Neural-network predictions for known or invented materials:

* SrY2F8 (C2/m): ML-DD-r2SCANH with spin-orbit coupling bandgap difference (lowest direct − fundamental, DD-r2SCANH) 0.024 eV
* NiCaSi<sub>2</sub> (Cmcm): ML-r2SCAN S-wave velocity V<sub>S</sub> 3.88 km s⁻¹